# Neural-network predictions

Task: estimate the ML-DFT-r2SCAN result for amorphous Co80Fe11Hf5B4 alloy (remark: a learned potential made the glass; the modulus is about 15% above a fully relaxed glass's).
Answer: Young's modulus 155 GPa

Q: What does ML-r2SCAN+rVV10 give for amorphous Sb32Ge23Se45 (remark: a learned potential made the glass)?
A: The Young's modulus is 25.6 GPa.

Task: estimate the ML-r2SCAN+rVV10 result for glassy Mg0.43In0.34Zn0.23Ox (remark: a learned potential made the glass).
Answer: Young's modulus 111 GPa

Q: What does ML-DFT-r2SCAN give for amorphous Co48Ni34C15Al3 (remark: a learned potential made the glass; the modulus is about 15% above a fully relaxed glass's)?
A: The Young's modulus is 147 GPa.

Task: estimate the ML-DFT-r2SCAN result for melt-quenched amorphous Co0.58Zr0.25Si0.13Mo0.04 (remark: a learned potential made the glass; the modulus is about 15% above a fully relaxed glass's).
Answer: Young's modulus 139 GPa

Task: estimate the ML-r2SCAN+rVV10 result for glassy Te0.41Ge0.23Sb0.18S0.18 (remark: a learned potential made the glass).
Answer: Young's modulus 22.0 GPa

Task: estimate the ML-r2SCAN+rVV10 result for glassy PNbOx (P:Nb = 79:21) (remark: a learned potential made the glass).
Answer: Young's modulus 58 GPa

Task: estimate the ML-r2SCAN+rVV10 result for glassy Zn0.74W0.15Si0.11Ox (remark: a learned potential made the glass).
Answer: Young's modulus 75 GPa

Task: estimate the ML-r2SCAN+rVV10 result for amorphous Sn62Si22Ga16 oxide (remark: a learned potential made the glass).
Answer: Young's modulus 107 GPa

Q: What does ML-DFT-r2SCAN give for melt-quenched amorphous Ni0.42Fe0.29B0.29 (remark: a learned potential made the glass; the modulus is about 15% above a fully relaxed glass's)?
A: The Young's modulus is 166 GPa.

Task: estimate the ML-r2SCAN+rVV10 result for glassy Al0.48Si0.41Zr0.11Ox (remark: a learned potential made the glass).
Answer: Young's modulus 101 GPa

Task: estimate the ML-r2SCAN+rVV10 result for glassy Hf0.35Ta0.28W0.26Al0.11Ox (remark: a learned potential made the glass).
Answer: Young's modulus 79 GPa

Q: What does ML-r2SCAN+rVV10 give for glassy titanium lutetium oxynitride (Ti0.72Lu0.28O0.93N0.62) (remark: a learned potential made the glass)?
A: The Young's modulus is 144 GPa.

Q: What does ML-r2SCAN+rVV10 give for glassy Ta0.65Ti0.24Sc0.11Ox (remark: a learned potential made the glass)?
A: The Young's modulus is 100 GPa.

Q: What does ML-r2SCAN+rVV10 give for glassy SiBH (atomic ratio Si:B:H = 68:20:12, ρ = 2.152 g/cm³) (remark: a learned potential made the glass)?
A: The Young's modulus is 105 GPa.

Task: estimate the ML-r2SCAN+rVV10 result for amorphous Ge36As31Se33 (remark: a learned potential made the glass).
Answer: Young's modulus 32.5 GPa

Q: What does ML-r2SCAN+rVV10 give for glassy S0.62Ti0.27As0.08Se0.03 (remark: a learned potential made the glass)?
A: The Young's modulus is 36.6 GPa.

Q: What does ML-r2SCAN+rVV10 give for glassy Sn0.57Ta0.43Ox (remark: a learned potential made the glass)?
A: The Young's modulus is 111 GPa.

Q: What does ML-r2SCAN+rVV10 give for glassy Mg0.84Ti0.16Ox (remark: a learned potential made the glass)?
A: The Young's modulus is 123 GPa.

Q: What does ML-r2SCAN+rVV10 give for amorphous Mg44Ba33Al23 oxynitride with 13% N (remark: a learned potential made the glass)?
A: The Young's modulus is 77 GPa.

Task: estimate the ML-r2SCAN+rVV10 result for glassy Se0.45S0.33Ge0.22 (remark: a learned potential made the glass).
Answer: Young's modulus 12.2 GPa

Task: estimate the ML-r2SCAN+rVV10 result for glassy In-Ga-O (cation ratio In:Ga = 77:23) (remark: a learned potential made the glass).
Answer: Young's modulus 110 GPa

Task: estimate the ML-DFT-r2SCAN result for amorphous Fe57Co13Ga20Ta10 (remark: a learned potential made the glass; the modulus is about 15% above a fully relaxed glass's).
Answer: Young's modulus 137 GPa

Q: What does ML-r2SCAN+rVV10 give for amorphous B59H41 oxynitride with 44% N (remark: a learned potential made the glass)?
A: The Young's modulus is 69 GPa.

Task: estimate the ML-DFT-r2SCAN result for melt-quenched amorphous Fe0.55Ga0.45 (remark: a learned potential made the glass; the modulus is about 15% above a fully relaxed glass's).
Answer: Young's modulus 111 GPa

Q: What does ML-r2SCAN+rVV10 give for glassy Hf0.45Lu0.44Si0.11Ox (remark: a learned potential made the glass)?
A: The Young's modulus is 127 GPa.

Task: estimate the ML-DFT-r2SCAN result for melt-quenched amorphous Fe0.72P0.13Co0.09Si0.06 (remark: a learned potential made the glass; the modulus is about 15% above a fully relaxed glass's).
Answer: Young's modulus 151 GPa

Task: estimate the ML-r2SCAN+rVV10 result for amorphous Fe60Y24Hf16 oxide (remark: a learned potential made the glass).
Answer: Young's modulus 112 GPa

Q: What does ML-r2SCAN+rVV10 give for amorphous Si57B32Al11 oxide (remark: a learned potential made the glass)?
A: The Young's modulus is 52.3 GPa.

Task: estimate the ML-r2SCAN+rVV10 result for glassy C0.83O0.17 (ρ = 2.165 g/cm³) (remark: a learned potential made the glass).
Answer: Young's modulus 201 GPa

Task: estimate the ML-r2SCAN+rVV10 result for amorphous Sn49Te22W17Si12 oxide (remark: a learned potential made the glass).
Answer: Young's modulus 74 GPa

Q: What does ML-r2SCAN+rVV10 give for glassy B0.51Nb0.38Zr0.11Ox (remark: a learned potential made the glass)?
A: The Young's modulus is 58 GPa.